tetragonal TiTcGa (space group P4/mmm), neutral vacancy on the Ga sublattice (V_Ga), in the gallium-rich limit by ML-r²SCAN → formation energy 2.34 eV
melt-quenched amorphous S0.68As0.27La0.05 by ML-r²SCAN (remark: a learned potential made the glass) → static dielectric constant 9.2
Mg3N2 (space group Ia-3), Al on Mg's site, in the growth that favours it most by ML-r²SCAN with HSE06 band edges (remark: further charges may be stable) → formation energy with Fermi level in mid gap -0.60 eV
NbB(001)/Bi2GeTe4(0001) interface by ML-r²SCAN+rVV10 with HSE06 band edges (remark: this method failed a lab check) → electron barrier -0.37 eV
melt-quenched amorphous silicon phosphorus oxynitride (Si0.85P0.15O1.216N0.572) by ML-r²SCAN with HSE06's shift (remark: a learned potential made the glass; this method failed a lab check) → estimated Tauc gap 5.52 eV
monoclinic Sb2Te2O11 (space group C2/c), neutral vacancy on the O sublattice (V_O), in the oxygen-rich limit by ML-r²SCANh → formation energy 2.12 eV
orthorhombic Cs4Ba2SnGeTe8 (space group F222) by ML-r²SCAN+rVV10 → mean lattice thermal conductivity with one isotope of each element at 300 K by the Boltzmann equation in r2SCAN 0.285 W/(m K)
monoclinic C14H11CsO4 (space group C2/c) by ML-r²SCAN → shear modulus 4.89 GPa
rhombohedral AgRhO2 (space group R-3m), Sr at the Ag position (Sr_Ag) by ML-r²SCAN with HSE06 band edges (remark: further charges may be stable) → transition level above valence band (+1/0) 2.12 eV
melt-quenched amorphous Te0.49Si0.25Se0.18S0.08 by ML-r²SCAN with HSE06's shift (remark: a learned potential made the glass; this method failed a lab check) → estimated Tauc gap 1.12 eV
Sc2Si2S7 (space group P21/c), Al on Si's site by ML-r²SCAN+rVV10 with HSE06 band edges (remark: further charges may be stable) → transition level above valence band (+1/0) 0.30 eV
Al(100)/CdTe(110) by ML-r²SCAN+rVV10 (remark: this method failed a lab check) → work of separation 0.57 J/m²
ScGa2 on top of Si(110), with In segregation by ML-r²SCAN with HSE06 band edges (remark: this method failed a lab check) → electron barrier 0.41 eV
orthorhombic BaZnBi2(001) surface (space group Pnma) by ML-r²SCAN → work function 3.58 eV
trigonal Nb2CSe2(10-12) surface (space group P-3c1) by ML-BEEF-vdW, on RPBE's structures → adsorption energy of OH by BEEF-vdW -0.23 eV
InAs0.9375P0.0625/In0.5Al0.5As0.8125P0.1875 on InP(001) by ML-HSE06+SOC (remark: this method failed a lab check) → hole barrier from the first layer into the second 0.43 eV